Estimates from a network trained on simulations (not first-principles results).

1. amorphous aluminum-zinc (79 at.% Al and 21 at.% Zn): ML-r2SCAN (remark: a learned potential made the glass) mass density ρ_m 4.03 g/cc
2. Co2GeB2O8 in Pbcn: ML-HSE06 estimated band gap E_g 3.51 eV
3. Cu2CdSnTe3S in Cm, Mg on Cu's site: ML-r2SCAN+rVV10 with HSE06 band edges (remark: further charges may be stable) transition level ε(+/0) measured from the VBM 0.66 eV
4. orthorhombic AlInN2(100) [wurtzite (11-20)]/NaLaTe2(0001) [R-3m] stack: ML-r2SCAN+rVV10 (remark: this method failed a lab check) ideal work of separation (W_sep) 0.63 J/m2
5. ZrMg6S8 in Fm-3m: ML-r2SCAN+rVV10 κ_L (avg., isotopically pure, 300 K, r2SCAN-BTE) 4.0 W m⁻¹ K⁻¹
6. (100) Ba2BSe4 surface in P21/m: ML-RPBE E_ads of CH3 (RPBE) 1.16 eV
7. (100) PbBi7Na8Ba6 surface in P4mm: ML-r2SCAN WF 2.92 eV
8. non-crystalline Si-In-O (cation ratio Si:In = 53:47): ML-r2SCAN (remark: a learned potential made the glass) total dielectric constant (electronic + ionic) 8.8